Predictions of a model fitted to DFT for possibly hypothetical materials (not first-principles results).

Crystal	Space group	Theory	Valence-band density-of-states effective mass [m_e]
TiZnAl$_{2}$O$_{6}$	Amm2, No. 38	ML-r2SCAN	3.55
Rb2TlLuBr6	Fm-3m	ML-r2SCAN+rVV10	2.05
Ga$_{4}$B$_{2}$As$_{3}$P$_{3}$	Pna2$_{1}$, No. 33	ML-r2SCAN+rVV10	0.73
Li3MoO3N	Pmmn	ML-r2SCAN	7.3
RaLi$_{2}$P$_{2}$	I4/mmm, No. 139	ML-r2SCAN	1.33
RuAlBaS$_{5}$	P$\bar{1}$, No. 2	ML-r2SCAN+U	3.24
ZnCuNa$_{2}$F$_{6}$	P2$_{1}$/c, No. 14	ML-r2SCAN	7.6
Ca2SiTe4	Pnma	ML-r2SCAN+rVV10	1.62